Machine-learning estimates for materials that may not exist (not calculations).

| compound | space group | system | theory | remark | result |
|---|---|---|---|---|---|
| amorphous Y0.59Si0.41O1.04N0.44 | - | - | ML-r2SCAN+rVV10 | a learned potential made the glass | mean cationic coordination number ⟨CN⟩ 5.4 |
| Mg2GaCr3S8 (magnesium gallium chromium sulfide) | R-3m, rhombohedral | temp. 300 K | ML-DFT (r2SCAN) | - | lattice thermal conductivity along [001] 11 W/m-K |
| YCuSi (yttrium copper silicide) | P-62m, hexagonal | - | ML-DFT (r2SCAN) | - | intensity reflection coefficient at 450 nm 47 % |
| amorphous Al55Sc33Si12 oxide | - | - | ML-r2SCAN with HSE06's shift | a learned potential made the glass; this method failed a lab check | optical constant n at 633 nm 1.79 |
| Y2Ni2Sn | Cmmm | - | ML-DFT (r2SCAN) | - | stiffness matrix element C44 38 GPa |
| NdRu3B2 (neodymium ruthenium boride) | P6/mmm, hexagonal | - | ML-DFT (r2SCAN) | - | universal anisotropy 0.11 |
| AgPd5S8 (silver palladium sulfide) | F-43m, cubic | - | ML-DFT (r2SCAN) | - | bulk/shear modulus ratio 4.8 |
| CuTa2S4 (copper tantalum sulfide) | Imm2, orthorhombic | - | ML-DFT (r2SCAN) | - | stiffness matrix element C11 199 GPa |
| Mn2V4Cr2Cu2O15 | C2/m, monoclinic | - | ML-DFT (r2SCAN) | - | average LO phonon energy 58 meV |
| Zn3Se2S | Cmc21, orthorhombic | - | ML-DD-r2SCANH with spin-orbit coupling | - | minimum direct energy gap less the fundamental gap with the dielectric-dependent hybrid DD-r²SCANH 0.00 eV |
| olivine-type Mg2GeS4 | - | - | ML-DFT (r2SCAN) | - | maximum phonon frequency 456 cm-1 |
| Ba4CuSi3 | Pmm2 | - | ML-DFT (r2SCAN) | - | interband part of Im ε(ω) at a photon energy of 1 eV 14 |
| PbB2O4 | Ama2 | - | ML-DFT (r2SCAN) | - | highest longitudinal piezoelectric constant e 1.1 C/m2 |
| InGaAs (In fraction 0.5)/Al0.5Ga0.5As0.25Sb0.75 heterojunction, strained to GaAs (001) | - | - | ML-HSE06 with spin–orbit coupling | - | predicted E_g(second layer) 0.8 eV |
| Ca3Ti3Ga6Cu2Ir | Cmcm | - | ML-DFT (r2SCAN) | - | real part of the dielectric function at 633 nm -2 |
| Hf2Zn2Nb | Cmmm | - | ML-DFT (r2SCAN) | - | Fermi-level DOS including spin-orbit effects 0.9 per eV per atom |
| Gd3ScSe2O4 | Cc, monoclinic | - | ML-r2SCAN+rVV10 and r2SCAN | - | hole-polaron mass m_pol 1.5 m₀ |
| CdZnSe2 (cadmium zinc selenide) | Pmn21, orthorhombic | - | ML-r2SCAN+rVV10 and r2SCAN | - | average LO phonon energy 27 meV |
| YAuFe | Cmcm | - | ML-DFT (r2SCAN) | - | longitudinal wave velocity 3.9 km s⁻¹ |
| Y2CuAu | P4/mmm | - | ML-DFT (r2SCAN) | - | density of states at the Fermi level 0.52 per eV per atom |
| Sc5NiY4 | P4/mmm | - | ML-DFT (r2SCAN) | - | transverse sound velocity 2.7 km s⁻¹ |
| K2Rb2TeS | Fm-3m, cubic | - | ML-r2SCAN+rVV10 shifted to the HSE06 gap | - | real refractive index (589 nm) 1.9 |
| intermetallic Ta3NbPd | C2/m, monoclinic | - | ML-DFT (r2SCAN) | - | interband part of Im ε(ω) at a photon energy of 1.25 eV 44 |
| Rb3Y2FeO6 | C2/m | - | ML-DFT (r2SCAN) | - | r²SCAN bandgap excluding SOC 2.3 eV |